Estimates, from a fitted model

# ML-estimated volume per atom [Å³]; ML-estimated energy of formation [eV/atom]; ML-estimated Debye temperature [kelvin]; ML-estimated hardness [GPa]
monoclinic CsSc2NbO6 (Pc, no. 7) is 14.33 -3.30 438 8.0
AsPbNC5H4O3 is 12.19 -0.39 236 2.27
Tm2Se2Te2O13 is 13.96 -1.87 301 4.21
GaSi is 19.12 -0.01 387 5.5
LuB3 is 10.48 -0.63 601 23.5
LiEuGe2S6 is 22.1 -1.08 252 2.72
Ga3Ir0.1Rh0.9 is 16.71 -0.47 320 4.90
CsEuC2O6 is 15.10 -2.28 270 4.62
Yb8Sn3Sb5 is 28.6 -1.01 189 2.25
Ni3V2S0.32O7.68 is 10.47 -1.87 531 8.9
TiInPt is 17.95 -0.70 257 5.4
CsP3S2O12 is 15.20 -2.01 288 3.69
Li2V2Se3O12 is 12.66 -1.69 369 3.44
Ag3As0.2Sb0.8S3 (R3c) is 21.8 -0.19 130 1.06
triclinic HgP2H6Se7 (P-1, no. 2) is 19.94 -0.13 146 1.00
CdAgPS4 is 21.8 -0.47 228 2.12
SeO6S2F4 is 14.31 -1.45 212 1.61
Nb2RhGa2 is 15.68 -0.49 382 7.8
Cu2AsCl0.9F0.1O4 is 13.78 -1.12 338 4.04
Gd18TcP2C6Br2 is 23.3 -0.77 243 4.16
MgSi2Sr is 23.1 -0.38 399 5.00
Ce4Ni2H4SI2N2 is 17.66 -1.34 252 4.34
FPdSr is 18.98 -2.23 265 3.59
AgFeGaI7 is 37.4 -0.44 118 1.04
Si0.25Ti0.75O2 is 11.09 -3.21 650 9.9
V4ScPbO8 is 11.28 -2.61 475 9.9
SrLi4 (P63/mmc) is 29.1 -0.01 222 0.261
TmHg2 is 22.8 -0.49 182 1.35
Na2PdBr4O8 is 16.51 -0.54 206 1.69
S2Ni15 is 11.18 -0.13 418 2.74
CsHf3O4Br2 is 20.0 -2.83 220 5.6
NdH2FO2 is 10.61 -2.65 376 3.45